A fitted model's guesses for materials that may not exist (not first-principles results)

ML-r2SCAN predicts that B2 S2 Se2 Zn1 (F-43m, no. 216) has a total magnetic moment per atom of 0.000 μ_B/atom.
ML-r2SCAN predicts that Nb$_{2}$Eu$_{2}$As$_{3}$ (C2/m) has an ε$_{1}$ at 633 nm of 7.2.
ML-r2SCAN predicts that Hg$_{2}$MgY (C2/m) has an optical reflectivity R at 550 nm of 58.4 %.
ML-r2SCAN predicts that Sr2Mg4SiSn3 (P-4m2) has an average volume per atom of 26.8 Å3/atom.
ML-r2SCAN+rVV10 gives Bi$_{2}$ZnO$_{4}$ (C2/m) a C$_{33}$ of 84 GPa.
ML-r2SCAN gives Ag$_{15}$Zn$_{22}$Mg$_{2}$Y$_{3}$La (C2/m) an optical reflectivity R at 650 nm of 71.8 %.
ML-r2SCAN+U predicts that NiIn2GeS6 (R3) has a vibrational Helmholtz free energy at 50 K of 37.7 meV atom⁻¹.
ML-r2SCAN predicts that IrNiIn$_{3}$Sc$_{3}$Mg$_{5}$ (C2/m) has a ħω_p (max) of 3.82 eV.
ML-r2SCAN predicts that Rh$_{3}$Pt$_{2}$Ni (P-43m) has a logarithmic volume derivative of the magnetic moment of 2.21.
ML-r2SCAN+rVV10 predicts that a (100)-oriented surface of AlHgNaCl$_{6}$ (C2) has an E$_{SS}$ − E$_{V}$ (filled surface states) of 0.333 eV.
ML-r2SCAN gives willemite (zinc silicate) (temperature: 300 K) a volumetric heat capacity at constant volume of 2.34 MJ/(m³ K).
ML-r2SCAN predicts that HfCu4ZnIn2 (P4/mmm) has an absorptive part of the interband relative permittivity at 1.5 eV of 30.0.